Output of a DFT surrogate for possibly hypothetical materials (not simulated directly).

Zr3C2 in P31m by ML-r²SCAN -> reflectance (450 nm) 39.4 %
Co3Pd4Ir2 in Cmce by ML-r²SCAN -> reflectance (450 nm) 64.9 %
Zr5ZnN2 in I4/mcm by ML-r²SCAN -> reflectance (450 nm) 47.0 %
HoErSiGeIrPt in F-43m by ML-r²SCAN -> reflectance (450 nm) 44.6 %
ZrCr2S4 in Cm by ML-r²SCAN+rVV10 -> reflectance (450 nm) 30.2 %
W14TaLa in Cmmm by ML-r²SCAN -> reflectance (450 nm) 53.6 %
Ir4Fe4Zn5Hf2 in I-4 by ML-r²SCAN -> reflectance (450 nm) 52.4 %
Mn7Ga14SiNi14Ru3 in Cmcm by ML-r²SCAN -> reflectance (450 nm) 46.3 %
Sn3CoMg in Pm-3m by ML-r²SCAN -> reflectance (450 nm) 61.0 %
MoV2B6 in P6/mmm by ML-r²SCAN -> reflectance (450 nm) 51.6 %
ZnRh5Nb4 in Pmmm by ML-r²SCAN -> reflectance (450 nm) 59.3 %
O3NbCo4 in I4/mmm by ML-r²SCAN -> reflectance (450 nm) 48.2 %
Au4Cu2Ni in I4/mmm by ML-r²SCAN -> reflectance (450 nm) 58.2 %
TaCr2MnB4 in Pmm2 by ML-r²SCAN -> reflectance (450 nm) 49.0 %
Fe2Au4La in Immm by ML-r²SCAN -> reflectance (450 nm) 51.9 %
AlGaO in F-43m by ML-r²SCAN -> reflectance (450 nm) 63.3 %